Calculated results with some random noise added

Crystal; Space group; Case; Theory; Remark; Result
silicon; -; complex of Sb in place of one Si atom and Sb at a Si site; approximate HSE06; -; transition level above valence band (+2/+1) 0.86 eV
wurtzite GaN; -; C substituting for N and one H atom in an interstitial position on neighbouring sites; approximate HSE06; -; binding energy for all-neutral constituents 4.16 eV
cubic Y2O3; Ia-3; N_O-Si_Y pair; approximate HSE06; -; thermodynamic +4/+3 level above the valence band 1.57 eV
4H-SiC; -; Si vacancy with the Sc-on-Si substitution as its nearest neighbour; approximate HSE06; "Sc_Si–v_Si(-1) can rearrange into a lower defect; Sc_Si–v_Si(-2) can rearrange into a lower defect; Sc_Si–v_Si can rearrange into a lower defect"; energy of the -1/-2 transition above the valence band top 1.88 eV
zinc-blende GaAs; -; Sn_Ga-Zn_Ga pair; approximate HSE06; -; binding energy when E_F lies at mid-gap 0.38 eV
bixbyite In2O3; -; W on the In site paired with an O interstitial; approximate HSE06; -; binding energy of the +1 complex 3.66 eV
AlAs; -; Al-site Zr with an adjacent Al vacancy with charge -2, zinc-blende; approximate r2SCAN; -; migration barrier (in all three dimensions) 1.6 eV
rock-salt MgO; -; F_O-Sc_Mg complex; approximate HSE06; -; binding energy of the 0 complex 0.06 eV
α-quartz SiO2; -; O at an interstitial site adjacent to the As-on-Si substitution; approximate HSE06; -; fixed-charge binding energy (q = +1) 0.4 eV
β-Ga2O3; -; complex of Cl substituting for O and one Cl atom in place of a host O atom at nearest-neighbour separation; approximate HSE06; -; binding energy associated with Cl_O(+1) + Cl_O(+1) → Cl_O–Cl_O(+2) -0.5 eV
wurtzite AlN; -; C on the N sublattice in the first coordination shell of a single S atom replacing N; approximate HSE06; -; neutral complex dissociation energy 3.84 eV
orthorhombic Si2N2O; -; interstitial vanadium diffusion, charge state +2, unpaired electrons: 3; approximate r²SCAN; -; migration barrier E_m in the [0 0 1] direction 0.84 eV
monoclinic HfO2; -; complex of Si substituting for Hf and the Y-on-Hf substitution at nearest-neighbour separation; approximate HSE06; -; CBM-referenced depth of ε(0/-1) 4.46 eV
ZnTe; F-43m; As migration by the vacancy mechanism, zinc-blende, on Te's site, paired with a vacancy of Te, charge +1; approximate r2SCAN; -; migration barrier (in all three dimensions) 2.5 eV
fluorite CaF2; -; La on Ca's site next to Na on Ca's site; approximate HSE06; -; neutral binding energy 8.13 eV
quartz-type GeO2; -; F-on-O substitution adjacent to the F-on-O substitution; approximate HSE06; -; energy of the +2/0 transition below the conduction band bottom 1.9 eV